Estimates for ideal, clean interfaces

When PbClF(001) [P4/nmm] grown on Li<sub>3</sub>Sb(100) [Fm-3m] is calculated with ML-r²SCAN+rVV10, the work of interfacial separation is 0.48 J m-2.
When ZrSi(111) [Cmcm] grown on TbHg(100) [Pm-3m] is calculated with ML-r²SCAN+rVV10, the work of interfacial separation is 2.55 J m-2.
When SrTl(110) [Pm-3m] grown on Ti<sub>3</sub>Se<sub>4</sub>(10-10) [P6<sub>3</sub>/m] is calculated with ML-r²SCAN+rVV10, the work of interfacial separation is 1.1 J m-2.
We ran ML-r²SCAN+rVV10 on LaAsTe(101) [Pnma] grown on NdSe<sub>2</sub>(100) [P2<sub>1</sub>/c] and found that its work of interfacial separation is 0.63 J m-2.
We ran ML-r²SCAN+rVV10 on Fm-3m Co(111) on Im-3m Cs(111) and found that its work of interfacial separation is 0.89 J m-2.
When WC(10-10) [P-6m2] grown on SrSn(001) [Cmcm] is calculated with ML-r²SCAN+rVV10, the work of interfacial separation is 1.84 J m-2.
When Ag<sub>2</sub>F(10-10) [P-3m1] grown on CoPt(100) [P4/mmm] is calculated with ML-r²SCAN+rVV10, the work of interfacial separation is 2.17 J m-2.
When Pnma PdSi(111) on P63/mmc Hf(0001) is calculated with ML-r²SCAN+rVV10, the work of interfacial separation is 4.06 J m-2.
We ran ML-r²SCAN+rVV10 on Tl(0001)/aluminium diboride-structured ScB<sub>2</sub>(10−11) (remark: this method has passed no lab check, and failed one on pairs that react) and found that its work of separation (WoS) is 1.45 J m-2.
When Li(110) on ZrSiO4(100) (zircon structure) is calculated with ML-r²SCAN+rVV10 (remark: this method failed a lab check: a work of adhesion's change between two substrates), the work of separation (WoS) is 1.25 J m-2.
When Pm-3m FeCo(110) on R-3m HgIn(11-20) is calculated with ML-r²SCAN+rVV10, the work of interfacial separation is 2.31 J m-2.
We ran ML-r²SCAN+rVV10 on P63/mmc Ti2GaN(10-10) on Fm-3m Cu(110) and found that its work of interfacial separation is 1.98 J m-2.
When InSiTe<sub>3</sub>(0001) [P-31m] grown on Ge(111) [Fd-3m] is calculated with ML-r²SCAN+rVV10, the work of interfacial separation is 0.66 J m-2.
When HoTl(100) [Pm-3m] grown on HfO<sub>2</sub>(001) [P4<sub>2</sub>/nmc] is calculated with ML-r²SCAN+rVV10 (remark: this method failed a lab check: work of separation), the work of interfacial separation is 2.62 J m-2.
When TiTe<sub>2</sub>(0001) [P-3m1] grown on PrH<sub>2</sub>(111) [Fm-3m] is calculated with ML-r²SCAN+rVV10, the work of interfacial separation is 1.4 J m-2.
We ran ML-r²SCAN+rVV10 on Zn(0001)/delafossite-structured PtCoO<sub>2</sub>(11−20) (remark: this method has passed no lab check, and failed one on pairs that react) and found that its work of separation (WoS) is 2.2 J m-2.